Predictions of a model fitted to DFT for possibly hypothetical materials (not first-principles results)

At the ML-r2SCAN+rVV10 level, Si-P-Ca-O-N glass (cation ratio Si:P:Ca = 54:27:19, N/(N+O) = 0.29) (remark: a learned potential made the glass) shows a volumetric mass density of 2.72 g/cm³. According to ML-HSE06 + SOC, Al0.3125Ga0.6875P0.8125Sb0.1875/In0.125Al0.875As0.125P0.875 on GaP(001) (remark: this method failed a lab check) has a hole barrier from the first layer into the second layer of 0.80 eV. At the ML-r2SCAN level, Y4AlFN2 [P-3m1] shows a plasma frequency of 3.03 eV. At the ML-r2SCAN level, the (113) surface of YZrIn2 [P4/mmm] shows an E_surf of 1.24 J m-2. At the ML-r2SCAN level, YGa5O9 [R-3] (temperature: 300) shows a direction-averaged phonon thermal conductivity of the isotopically pure crystal at 300 K from the Boltzmann transport equation with r2SCAN of 3.5 W m-1 K-1. According to ML-HSE06 + SOC, the Ga₀.₅₆₂₅In₀.₄₃₇₅P/Al₀.₈₇₅Ga₀.₁₂₅As₀.₈₁₂₅P₀.₁₈₇₅ interface on a (110) Ge substrate (remark: this method failed a lab check) has an electron barrier from the first layer into the second layer of -0.06 eV. At the ML-r2SCAN+rVV10 with HSE06 band edges level, cubic LiBr(100) grown on cubic C(100) shows a hole barrier from the film into the substrate of -0.69 eV. According to an ML model of the study of a defect (r2SCAN, against HSE06's band edges), a Hᵢ center in Zn₂Ge₂AsP₃ [#5] (remark: further charges may be stable) has a defect formation energy at mid-gap under the most favorable growth conditions of 1.81 eV. At the ML-r2SCAN level, La2Sn2O7 [Fd-3m] (at 300 K) shows an isotopically pure κph of 7.1 W m-1 K-1. According to ML-r2SCAN+rVV10 with HSE06 band edges, a N(S) center in AsS (arsenic monosulfide) [#60] (in the growth limit that most favours this defect) (remark: further charges may be stable) has a formation energy (EF = Eg/2) of 2.28 eV. According to ML-r2SCAN, Sc₉MnAl₂GaNi₃ [#166] has a plasma frequency of 2.06 eV. According to ML-r2SCAN with HSE06 band edges, Zn vacancy in CuZn2AlSe4 [I-42m] (in the growth that favours it most) (remark: further charges may be stable) has a formation energy (EF = Eg/2) of 0.47 eV. At the ML-r2SCAN level, Ni3Nb on amorphous Al2O3 (remark: a learned potential made the glass; this method failed a lab check) shows an effective workfunction Φ_eff of 4.26 eV. At the ML-r2SCAN level, LaSrCu (112̄1) [#189] shows an E_surf of 0.62 J m-2. According to ML-r2SCAN+rVV10, Y₃Cu₂Sb₃Te [#147] has an incompressibility of 73 GPa. At the ML-r2SCAN+rVV10 level, Ba(110) on LiTaO3(10−10) (lithium niobate structure) (remark: this method failed a lab check) shows a separation work of 1.32 J m-2.